Wherever a method is named below, the value is a machine-learned estimate of what it would give, not a calculation or measurement. Some random noise has been added.

When a complex of one vacancy and three As on adjoining lattice sites in Si with an extra Ru atom between lattice sites attached (remark: all defects neutral) is treated with ML-HSE06 hybrid DFT, the interstitial-to-cluster binding energy is 2.2 eV.
Estimated cluster binding energy (isolated neutral vacancy and dopants minus the neutral cluster) for a vacancy decorated with three Zn and one Mg on adjacent substitutional sites in diamond cubic silicon (Fd-3m, cubic) (ML-HSE06 hybrid DFT): 6.6 eV.
The ML-HSE06 hybrid DFT value of the binding energy for neutral pair from neutral constituents (positive if bound) for Cr on Ge's site next to Se on Si's site in zinc-blende SiGe (F-43m, an ordered alloy) is 1.89 eV.
The predicted interstitial trapping energy for the Ta interstitial attached to the dopant-decorated vacancy MgV in α-germanium (remark: all defects neutral), using ML-HSE06 hybrid DFT, is 2.9 eV.
In ML-HSE06 hybrid DFT, the sequential binding energy (energy with which the preformed neutral cluster holds one further neutral interstitial) associated with silicon containing a single Mo interstitial attached to a cluster of one Sn substituted next to a vacancy is 2.42 eV.
Estimated binding energy E_b for neutral defects (positive = bound) for the Ca_Si-O_Ge associate in zinc-blende Si0.5Ge0.5 (an ordered alloy) (ML-HSE06 hybrid DFT): 3.8 eV.
Method: ML-HSE06 hybrid DFT; property: cluster binding energy (isolated neutral vacancy and dopants minus the neutral cluster); structure: a dopant-vacancy complex of composition InAs3V in Ge (germanium); value: 5.5 eV.
In this work, the interstitial binding energy (relative to the existing neutral cluster and a distant neutral interstitial, positive if bound) for diamond-cubic Ge (Fd-3m) containing a single W interstitial attached to a monovacancy with four As substituted in its first shell at the ML-HSE06 hybrid DFT level is about 1.7 eV.
This section concerns one Mo atom in an interstitial position attached to a vacant site bordered by three Zn in substitutional positions in diamond cubic silicon (Fd-3m), whose sequential binding energy (energy with which the preformed neutral cluster holds one further neutral interstitial) in ML-HSE06 hybrid DFT is 2.3 eV.
Here the capture energy (drop in energy on adding one neutral interstitial to the neutral cluster) for an extra Co atom between lattice sites held at the dopant-decorated vacancy CV in diamond cubic Si (Fd-3m) is given by ML-HSE06 hybrid DFT as 4.30 eV.
The ML-HSE06 hybrid DFT number for the overall binding energy of a cluster of two Al and one Bi substituted next to a vacancy in diamond-cubic germanium (remark: all defects neutral) is 2.8 eV.
If you need the association energy (positive = bound) for neutral defects for Pt on Ge's site next to interstitial Ta in zinc-blende SiGe (F-43m, an ordered alloy), ML-HSE06 hybrid DFT gives 1.5 eV.
What does ML-HSE06 hybrid DFT give for the pairing energy (neutral defects, positive = bound) of N in an interstitial position next to an As atom occupying a Si lattice site (N$_\text{i}$–As$_\text{Si}$) in zinc-blende Si$_{0.5}$Ge$_{0.5}$ (an ordered alloy)? about 1.01 eV.
Q: What is the ML-HSE06 hybrid DFT binding energy of the complex (> 0 is attractive) for neutral pair from neutral constituents for the C_Si–S_i center in zincblende Si0.5Ge0.5 (ordered alloy)? A: about 0.64 eV.
